Estimates for ideal, clean interfaces

Within ML-r2SCAN+rVV10, Fm-3m SnF<sub>3</sub>(100) on an I4/mmm Ca<sub>4</sub>As<sub>2</sub>O(001) substrate is found to have a work of separation of 1.62 J/m^2.
F-43m GaSb(110) on P63/mmc Na3As(0001) was studied in ML-r2SCAN+rVV10, where its work of separation equals 0.45 J/m^2.
Within ML-r2SCAN+rVV10, Co(0001) on GeO2(0001) (quartz structure) (remark: this method failed a lab check: a work of adhesion's change between two substrates) is found to have a work of separation of 0.34 J/m^2.
P3221 SiO2(10-10) on I41/amd LuPO4(100) was studied in ML-r2SCAN+rVV10, where its work of separation equals 1.64 J/m^2.
I4/mmm titanium trialuminide (101) on a Pnma titanium monoboride (101) substrate was studied in ML-r2SCAN+rVV10, where its work of separation equals 4.03 J/m^2.
Cmcm yttrium monosilicide (111) on an I4/mmm TiGa<sub>3</sub>(101) substrate was studied in ML-r2SCAN+rVV10, where its work of separation equals 2.26 J/m^2.
P21/m TaSe3(001) on R-3m RbHoS2(0001) was studied in ML-r2SCAN+rVV10 (remark: this method failed a lab check: work of separation), where its work of separation equals 0.3 J/m^2.
P4/mmm BaNb<sub>4</sub>O<sub>6</sub>(001) on a P4mm barium titanate (100) substrate was studied in ML-r2SCAN+rVV10 (remark: this method failed a lab check: work of separation), where its work of separation equals 2.95 J/m^2.
Within ML-r2SCAN+rVV10, P-6m2 tungsten mononitride (0001) on a Fm-3m Co<sub>2</sub>MnSn(100) substrate is found to have a work of separation of 5.64 J/m^2.
Within ML-r2SCAN+rVV10, Pm-3m ScPd<sub>3</sub>(100) on a F-43m aluminum phosphide (110) substrate (remark: this method failed a lab check: work of separation) is found to have a work of separation of 2.19 J/m^2.
Within ML-r2SCAN+rVV10, Pm-3m scandium fluoride (110) on a Fddd silver selenate (011) substrate is found to have a work of separation of 0.87 J/m^2.
Within ML-r2SCAN+rVV10, P6<sub>3</sub>mc molybdenum mononitride (11-20) on a P6<sub>3</sub>/mmc silver cobalt oxide (0001) substrate (remark: this method failed a lab check: work of separation) is found to have a work of separation of 2.51 J/m^2.
Within ML-r2SCAN+rVV10, R3m nickel(II) sulfide (11-20) on a Cmcm tin selenide (010) substrate (remark: this method failed a lab check: work of separation) is found to have a work of separation of 0.53 J/m^2.
P4132 Nb3Al2C(110) on Im-3m Li(110) was studied in ML-r2SCAN+rVV10, where its work of separation equals 2.2 J/m^2.
Within ML-r2SCAN+rVV10, Pnnm osmium diphosphide (001) on a P6<sub>3</sub>/mmc molybdenum diselenide (0001) substrate is found to have a work of separation of 0.86 J/m^2.
Within ML-r2SCAN+rVV10, Im-3m tantalum(110) on a Pmmn ruthenium diboride (001) substrate is found to have a work of separation of 4.64 J/m^2.
Pmmn copper germanide (001) on a Fm-3m copper(100) substrate was studied in ML-r2SCAN+rVV10, where its work of separation equals 2.93 J/m^2.
Within ML-r2SCAN+rVV10, Fd-3m ZrMo<sub>2</sub>(110) on a Pnma SRO(010) substrate is found to have a work of separation of 4.94 J/m^2.
P-43m copper vanadium selenide (100) on a Fd-3m magnesium scandium sulfide (100) substrate was studied in ML-r2SCAN+rVV10, where its work of separation equals 0.75 J/m^2.
P-6m2 molybdenum monocarbide (10-10) on a Pm-3m AuZn(100) substrate was studied in ML-r2SCAN+rVV10, where its work of separation equals 2.97 J/m^2.
Within ML-r2SCAN+rVV10, P6/mmm zirconium diboride (10-11) on a C2/m SrBi<sub>2</sub>O<sub>4</sub>(100) substrate (remark: this method failed a lab check: work of separation) is found to have a work of separation of 0.94 J/m^2.
Within ML-r2SCAN+rVV10, Immm V<sub>3</sub>B<sub>4</sub>(001) on a Fm-3m triiron aluminide (111) substrate is found to have a work of separation of 5.41 J/m^2.
Fm-3m Co<sub>2</sub>MnSi(110) on a Pm-3m PrCd(100) substrate was studied in ML-r2SCAN+rVV10, where its work of separation equals 3.2 J/m^2.
Within ML-r2SCAN+rVV10, Fm-3m PtIn2(111) on Pm-3m MgAu(100) is found to have a work of separation of 1.73 J/m^2.